{"compound": "hcp sodium", "system": "Ba at infinite dilution", "method": "ML-r²SCAN", "ΔH_sol (elemental solute reference) [eV]": 0.3}
{"compound": "cubic Al₂₀CeV₂", "space_group": "Fd-3m", "method": "ML-r²SCAN", "shear modulus [GPa]": 68}
{"compound": "InCr2Te", "space_group": "P21", "method": "ML-r2SCAN+rVV10", "estimated band gap [eV]": 0.0}
{"compound": "CaMoO4", "space_group": "I41/a", "method": "ML-r2SCAN+rVV10", "bulk modulus K [GPa]": 92}
{"compound": "monoclinic C₁₄H₁₉MoO₄S", "space_group": "P2₁", "method": "ML-HSE06", "estimated band gap [eV]": 3.1}
{"compound": "monolayer PdS2 on W(111)", "method": "ML-r2SCAN+rVV10 with HSE06 band edges", "remark": "this method failed a lab check", "n-type SBH [eV]": 1.3}
{"compound": "cubic zinc difluoride (ZnF₂)", "space_group": "Fm-3m", "method": "ML-r²SCAN", "static dielectric constant ε0": 10}
{"compound": "tetragonal InRu₄Y₅", "space_group": "P4/mmm", "method": "ML-r²SCAN", "formation enthalpy [eV per atom]": -0.4}
{"compound": "YCu2 on InAlAs2(110)", "method": "ML-r2SCAN with HSE06 band edges", "remark": "this method failed a lab check", "n-type SBH [eV]": 0.3}
{"compound": "tetragonal Ba₂Bi₂Ca₂S", "space_group": "I4/mmm", "method": "ML-r2SCAN and r2SCAN+rVV10", "static dielectric constant ε0": 25}
{"compound": "hexagonal Al₃Mn", "space_group": "P6₃/mmc", "method": "ML-r²SCAN", "estimated band gap [eV]": 0.0}
{"compound": "Sc4RhAu2Zn", "space_group": "P4/mmm", "method": "ML-r²SCAN", "plasma energy ħω_p [eV]": 4.9}
{"compound": "P63/mmc Cr2AlC(0001) on P63/mmc Sm(0001)", "method": "ML-r2SCAN+rVV10", "remark": "this method failed a lab check", "ideal work of separation (W_sep) [J/m2]": 3.4}
{"compound": "orthorhombic Al₇Cu₂LaPt₁₈Sc₂(010)", "space_group": "Fmm2", "method": "ML-r²SCAN", "surface energy σ [J/m2]": 1.6}
{"compound": "orthorhombic Cu₂N₇Pt₂", "space_group": "Imm2", "method": "ML-r²SCAN", "estimated band gap [eV]": 0.0}
{"compound": "Al₁₃.₈Si₁₁Mg₇.₉La₆.₇O₆₀.₆ glass", "method": "ML-r²SCAN", "remark": "a learned potential made the glass", "formation energy per atom [eV per atom]": -3.2}
{"compound": "tetragonal MnMoSc₂", "space_group": "P4mm", "method": "ML-r²SCAN", "remark": "without LO-TO splitting", "ω_max(Γ) [cm⁻¹]": 261}
{"compound": "tetragonal Li₂Mg₃Na₂S₅", "space_group": "I-4", "method": "ML-r²SCAN", "estimated band gap [eV]": 3.9}
{"compound": "titanium(10-10)/copper indium sulfide (110)", "method": "ML-r2SCAN+rVV10", "remark": "this method failed a lab check", "ideal work of separation (W_sep) [J/m2]": 3.3}
{"compound": "CsMnCl3·2H2O", "space_group": "Pcca", "method": "ML-r2SCAN+U", "shear modulus [GPa]": 9}
{"compound": "monoclinic NiSi₃Y₃", "space_group": "C2/m", "method": "ML-r²SCAN", "plasma energy ħω_p [eV]": 2.3}
{"compound": "orthorhombic GaLaNa(102)", "space_group": "Pnma", "method": "ML-r²SCAN", "WF [eV]": 2.7}
{"compound": "hexagonal C₂CaO₆Sn", "space_group": "P6₃/mmc", "method": "ML-r²SCAN", "remark": "without LO-TO splitting", "ω_max(Γ) [cm⁻¹]": 1536}
{"compound": "gold (Au)", "system": "Cr at infinite dilution", "method": "ML-r²SCAN", "ΔH_sol (elemental solute reference) [eV]": -0.3}
{"compound": "Cd3SeS2", "space_group": "Cc", "method": "ML-r²SCAN", "bulk modulus K [GPa]": 58}
{"compound": "cubic ordered BeTe₀.₇₅Se₀.₂₅", "space_group": "P-43m", "method": "ML-r2SCAN+rVV10", "estimated band gap [eV]": 2.3}
{"compound": "NaLiWF6", "space_group": "P-31c", "method": "ML-r2SCAN+U", "CBM effective mass [mₑ]": 32}
{"compound": "tetragonal boron phosphate (BPO₄)", "space_group": "I-4", "system": "F on the O site", "method": "ML-HSE06", "remark": "further charges may be stable", "(1+/0) donor level above the valence band [eV]": 5.4}
{"compound": "CsLa3As2S2", "space_group": "P-4m2", "method": "ML-r2SCAN+rVV10, quasi-harmonic to first order", "r2SCAN-calculated average linear thermal expansivity at T = 300 K [10⁻⁶/K]": 11}
{"compound": "trigonal C₆Cd₂CoN₆", "space_group": "P-31m", "method": "ML-r²SCAN", "ε∞": 3.4}
{"compound": "CZTS(001) with a monoclinic alumina(100) overlayer", "method": "ML-r2SCAN+rVV10 with HSE06 band edges", "Ev(film) - Ev(substrate) [eV]": -3.1}
{"compound": "Cu2In2Se3S", "space_group": "C2", "system": "Cr on Cu's site", "method": "ML-DD-RSH-CAM", "remark": "further charges may be stable", "(1+/0) donor level above the valence band [eV]": 1.3}